| Formula | Space group | System | Functional | Remark | Result |
|---|---|---|---|---|---|
| strontium aluminate | Pnma, no. 62 | (101) face | ML-r2SCAN+rVV10 | - | E_surf 1.57 J/m^2 |
| PtS₂ monolayer contacted by Rh(100) | - | - | ML-r2SCAN+rVV10 with HSE06 band edges | this method failed a lab check | electron Schottky barrier 1.27 eV |
| Sb3Pd on amorphous ZrO2 | - | - | ML-r2SCAN | a learned potential made the glass | W_sep (unrelaxed) 0.22 J/m^2 |
| LiHP2O6 | C2/c | - | ML-r2SCAN | - | valence-band hole effective mass 8.8 mₑ |
| Na₂ZrO₆H₆ | R-3, no. 148 | - | ML-HSE06 | - | estimated E_gap 6.54 eV |
| ZnMnS2 | P3m1 | - | ML-r2SCAN+rVV10 | - | rigidity modulus 24.0 GPa |
| InGePPdO₇ | I4₁/a, no. 88 | - | ML-HSE06 | - | ε_s 11.2 |
| TaN(11-20) [P-62m] deposited on cubic SrTe(100) | - | - | ML-r2SCAN+rVV10 with HSE06 band edges | this method failed a lab check | electron Schottky barrier 2.07 eV |
| BaBiVO5 | P-1 | - | ML-r2SCAN | without LO-TO splitting | highest optical phonon frequency at Γ 881 1/cm |
| Mg₃Sc₉Ga₄ intermetallic | Cm, no. 8 | - | ML-r2SCAN | - | plasma energy 1.42 eV |
| face-centered cubic Ag(100) deposited on tetragonal AgLaOS(001) | - | - | ML-r2SCAN+rVV10 with HSE06 band edges | this method failed a lab check | electron Schottky barrier 1.61 eV |
| AuCu₃ contact to InAs(110) | - | - | ML-r2SCAN | - | interface energy per unit area 0.83 J/m^2 |
| Mn₂CuGa intermetallic | P4/mmm, no. 123 | (101) face | ML-r2SCAN | - | work function Φ 4.13 eV |
| a-Si₀.₁₄As₀.₁₂Sb₀.₃Te₀.₄Se₀.₀₄ | - | - | ML-r2SCAN+D3 | a learned potential made the glass | estimated electronic band gap ignoring tail states 1.12 eV |
| Bi₂TlNd₃Br₆O₆ | P4mm, no. 99 | (100) face, from the bulk band edges | ML-r2SCAN | 4f levels left out | ionization potential 6.28 eV |
| Hg₆In₃Nd₂Na₅S₁₆ | I-42m, no. 121 | - | ML-r2SCAN+rVV10 | - | rigidity modulus 14.0 GPa |
| Y3MnAlSe7 | P63 | (10-10) surface, from the bulk band edges | ML-HSE06 | - | ionization potential 5.83 eV |
| lutetium yttrium titanium oxide (LuY₃Ti₄O₁₄) | R-3m, no. 166 | at 300 K | ML-r2SCAN | - | k_L (no isotope scattering) 1.63 W/m·K |
| ordered Sc₀.₅Al₀.₅N | Pmc2₁, no. 26 | C substitutional on N | ML-HSE06 | further charges may be stable | (0/1+) donor level above the valence band 0.88 eV |
| arsenene monolayer contacted by CuZn(110) | - | - | ML-r2SCAN+rVV10 | - | W_ad (unrelaxed) 0.86 J/m^2 |
| Pt₃Sn(111)/rock salt-type VN(001) interface | - | - | ML-r2SCAN+rVV10 | this method failed a lab check | interfacial cleavage energy 1.83 J/m^2 |
| crystalline RuTi on a-ZrO₂ | - | - | ML-r2SCAN | a learned potential made the glass; this method failed a lab check | effective gate work function φ_m,eff 3.83 eV |
| Sc₆SbCSe₄ | Im-3m, no. 229 | - | ML-r2SCAN | - | estimated E_gap 0.00 eV |
| In₂SiS₅ | C2/c, no. 15 | (10-1) face | ML-r2SCAN | - | E_surf 0.23 J/m^2 |
| Ru(0001) on Ti-ended Ti5Si3(0001) (Mn5Si3 structure) | - | - | ML-r2SCAN+rVV10 | this method failed a lab check | interfacial cleavage energy 4.52 J/m^2 |
| La₃Si₄IrRu | P3, no. 143 | - | ML-r2SCAN | - | E_f -0.90 eV atom⁻¹ |
| RuTeSe | P21/c | - | ML-r2SCAN+U and HSE06 | - | ε_s 20.8 |
| CoTe₇Se₈O₃₂ | P1, no. 1 | - | ML-r2SCAN | - | bulk modulus 29.4 GPa |
| tetragonal MgH₂(110)/cubic BaF₂(111) | - | - | ML-r2SCAN+rVV10 | this method failed a lab check | work of separation (WoS) 0.72 J/m^2 |
| WSSe monolayer (S side down) contacted by Fe(110) | - | - | ML-r2SCAN+rVV10 with HSE06 band edges | this method failed a lab check | electron Schottky barrier 0.64 eV |
| amorphous Al34Sr30Hf28Ba8 oxide | - | - | ML-r2SCAN+rVV10 | a learned potential made the glass | ΔE_f -3.42 eV atom⁻¹ |
| interface of AlAs₀.₈₁₂₅P₀.₁₈₇₅ with In₀.₆₈₇₅Al₀.₃₁₂₅P, coherently strained to (001)-oriented InP | - | - | ML-HSE06 with spin–orbit coupling | this method failed a lab check | valence-band edge of AlAs₀.₈₁₂₅P₀.₁₈₇₅ above that of In₀.₆₈₇₅Al₀.₃₁₂₅P 0.11 eV |